# Neural-network predictions for materials that may not exist (not first-principles results)

ML-r²SCAN with HSE06 band edges run on Al₁₁O₁₅N (P1), interstitial H (Hᵢ), in the growth that favours it most (remark: further charges may be stable) finished: midgap formation energy = 1.2 eV
ML-r²SCAN with HSE06 band edges run on Ag₂CdNTe₂S₂ (P1̄), Te vacancy (V_Te), in the growth that favours it most (remark: further charges may be stable) finished: midgap formation energy = 1.0 eV
ML-r²SCAN with HSE06 band edges run on In₆TeO₁₂ (R3̄), N dopant on an O site (N_O), in the growth that favours it most (remark: further charges may be stable) finished: midgap formation energy = 3.9 eV
ML-r²SCAN+rVV10 with HSE06 band edges run on Ba₂SeS (R3̄m), N dopant on a Se site (N_Se), in the growth that favours it most (remark: further charges may be stable) finished: midgap formation energy = 1.6 eV